Machine-learning estimates for known or invented materials:

With ML-RPBE, we obtain for the (0001) facet of TiMg₂GeO₆ (space group R3, rhombohedral) an O adsorption energy (RPBE) of 3.3 eV.
Calculations on the (0001) facet of RuPd₃Ga₂Sc (space group P3̄m1, trigonal) with ML-RPBE yield a H adsorption energy (RPBE) of 0.0 eV.
With an ML model of the study of adsorption in HSE06 (starting from r2SCAN's structures), we obtain for the (1 1 4) facet of Pd₁₂InV₇Sr₂Se₂ (space group P4/mmm, tetragonal) an adsorption energy E_ads of NH₃ calculated with the HSE06 hybrid functional of -1.0 eV.
With ML-RPBE, we obtain for the (112̄0) facet of Au₂MgBaSi₂ (space group P3̄m1, trigonal) an E_ads of OH (RPBE) of -1.2 eV.